All values below are estimates from a machine-learned model of what the named method would give, not calculations or measurements. Some random noise has been added.

For La substituting for Cu and the F_i defect side by side in Cu2O (Pn-3m) (remark: all defects neutral), we find the ML-estimated HSE06 pair binding energy to be 2.6 eV.
For the complex binding energy (sum of the two neutral formation energies minus that of the neutral pair) of a defect pair in SiGe (F-43m) with La on the Ge sublattice next to one Fe atom in place of a host Ge atom, ML-estimated HSE06 yields 1.2 eV.
Based on ML-estimated r2SCAN, the segregation energy (best interface site versus semiconductor bulk, negative values favour pile-up) for an interstitial Co atom at the interface of amorphous Ca0.8Ge0.2O1.2 on SiGe(001) (remark: an idealized interface; a learned potential made the glass) is estimated at -0.3 eV.
Turning to Co occupying one Mo site and As on the Mo sublattice on neighbouring sites in monolayer MoSe2, the ML-estimated HSE06 binding energy (separated minus paired, all defects neutral) amounts to 0.9 eV.
For reference, the ML-estimated HSE06 interstitial binding energy (relative to the existing neutral cluster and a distant neutral interstitial, positive if bound) for the complex formed when an extra Pt atom between lattice sites joins a vacancy with three P on neighbouring lattice sites in Ge (Fd-3m) is 3.9 eV.
For one Cu atom in place of a host Zn atom and the Sc_Zn substitutional defect in adjacent positions in the zinc-blende ZnTe lattice (remark: all defects neutral), ML-estimated HSE06 gives the defect-defect binding energy as about 2.05 eV.
